Machine-learning estimates, not calculations

Calculations on a film of YPt₃(100) (Pm-3m) on AlTaO₄(010) (Pbcn) with ML-r2SCAN+rVV10 (remark: this method failed a lab check: work of separation) yield an interfacial work of separation of 1.54 J/m^2.